Neural-network predictions for materials that may not exist

Calculations on a neutral Sc-site vacancy in LaScTe2 in R3m (Sc-rich) with ML-r2SCAN+rVV10 yield a formation energy of 0.88 eV.

With ML-r2SCAN+rVV10, we obtain for Hf0.6Al0.4O0.79N0.673 glass (remark: a learned potential made the glass) a formation energy of -2.58 eV/atom.

With ML-r2SCAN meta-GGA, we obtain for TiSi on BAs(001) an interface energy of 1.10 J/m².

With ML-r2SCAN meta-GGA, we obtain for FeIr/a-SiO2 (remark: a learned potential made the glass) a unrelaxed work of separation of 0.89 J/m².

Calculations on the Pd(111)–PtS2 monolayer interface with ML-r2SCAN+rVV10 with HSE06 band edges (remark: this method failed a lab check) yield an electron barrier of 1.26 eV.

Calculations on Ge52Te14Se34 glass with ML-r2SCAN+D3 (remark: a learned potential made the glass) yield a formation energy of -0.05 eV/atom.

Calculations on largely disordered Ir3La/a-HfO2, with 2 interfacial O atoms per nm² with ML-r2SCAN meta-GGA (remark: a learned potential made the glass) yield a unrelaxed work of separation of 3.28 J/m².

With ML-r2SCAN+rVV10 on a learned potential's paths, we obtain for Zn vacancy (V_Zn) diffusion in Hg2ZnS3 in Cc (ion charge: 2, path: the easiest) a migration barrier of 1.10 eV.

Calculations on NaPO2F5 in P2_1/m with ML-r2SCAN meta-GGA yield an electronic permittivity by r2SCAN of 2.00.

With ML-r2SCAN with HSE06's shift, we obtain for amorphous Ta62Sr16Hf16Si6 oxide (remark: a learned potential made the glass; this method failed a lab check) a predicted Tauc gap of 4.86 eV.

Calculations on CaSiF6 in Fm-3m with ML-r2SCAN meta-GGA yield a predicted band gap of 7.71 eV.

Calculations on the (110) surface of Cs2Ir2PtGe3 in Cmcm with ML-r2SCAN meta-GGA yield a surface energy of 0.41 J/m2.

Calculations on Hf(CO2)2 in Fddd with ML-r2SCAN+rVV10 yield a bulk modulus of 171 GPa.

With ML-r2SCAN meta-GGA, we obtain for Ba8Co3OsO16 in I-4 a predicted band gap of 0.30 eV.

Calculations on Ni4Ga3P in R3 with ML-r2SCAN meta-GGA yield a shear modulus of 68 GPa.

With ML-r2SCAN+rVV10 with HSE06 band edges, we obtain for the SrCl2(111)/GaAs(110) interface a valence offset (film less substrate) of -3.42 eV.

With ML-r2SCAN meta-GGA, we obtain for Zr3GaCN in P-3m1 a phonon-limited resistivity at 300 K of 48 μΩ cm.

With ML-r2SCAN+rVV10, we obtain for Cs2MnTiS4 in Fddd a mean electron effective mass of 3.3 m_e.

With ML-r2SCAN meta-GGA, we obtain for La12ZnAg3 in P4/mmm a predicted band gap of 0.00 eV.

With ML-r2SCAN meta-GGA, we obtain for the (211) V6PtAl surface in Pm-3 a work function of 4.15 eV.

With an ML model of the study of adsorption in HSE06 (starting from r2SCAN's structures), we obtain for the (100) AgCuZnGeTe4 surface in I-4 an adsorption energy of S by HSE06 of -0.12 eV.

Calculations on the VRh/Si(111) metal-semiconductor junction with ML-r2SCAN meta-GGA yield an interface energy of -0.83 J/m².

Calculations on Zr7SiGeSb4 in P-62m with ML-r2SCAN meta-GGA yield a formation energy of -0.91 eV/atom.

With ML-r2SCAN+D4, we obtain for the (11-20) InZrSeS surface in R3m a work function of 4.09 eV.

With ML-HSE06 hybrid DFT, we obtain for C2H12Cl4O6Mn in P21 a predicted band gap of 5.46 eV.

Calculations on Mn2PdSeO6 in C2/m with ML-r2SCAN meta-GGA yield an electronic permittivity of 5.23.

Calculations on Ca2YMoO6 in P21/c with ML-r2SCAN+U yield a bulk modulus of 150 GPa.

With ML-r2SCAN and r2SCAN+rVV10, we obtain for SrAgYS3 in P2_1/m an electronic permittivity of 5.69.

With ML-r2SCAN meta-GGA, we obtain for the (101) UPt2Si2 surface in P4/nmm a surface energy of 1.62 J/m2.

With ML-r2SCAN meta-GGA, we obtain for RbHfBr5 in Cmce an electronic permittivity of 3.45.

With ML-r2SCAN with HSE06's shift, we obtain for amorphous Si32Te45S23 (remark: a learned potential made the glass; this method failed a lab check) a predicted Tauc gap of 1.38 eV.

With ML-r2SCAN meta-GGA, we obtain for amorphous SiO2/HfO2 with an oxide layer of B, at 10.9×10¹⁴ cations/cm² (remark: a learned potential made the glass; this method failed a lab check; the HfO2 is largely crystalline) a threshold shift of -0.140 V.